# Approximate values from a learned model for possibly hypothetical materials (not calculations)

ML-r²SCAN shifted to the HSE06 gap run on BaTiS3 (P21/c, No. 14) finished: refractive-index anisotropy at 589 nm = 0.58